Surrogate-model predictions

| Crystal | Functional | Remark | Ideal work of separation [J/m²] |
|---|---|---|---|
| P4/nmm HfSiS(001) on top of P-3m1 BaMg2P2(10-11) | estimated r2SCAN+rVV10 | this method failed a lab check: work of separation | 0.46 |
| Pmmn Ag3Sn(021) on I41/amd Mo2N(101) | estimated r2SCAN+rVV10 | - | 3.32 |
| Fm-3m Pb(110) on top of P6_3/mmc Ru(0001) | estimated r2SCAN+rVV10 | - | 2.5 |
| R-3m NaScO2(10-14) on top of P6_3mc CdSe(11-20) | estimated r2SCAN+rVV10 | - | 0.34 |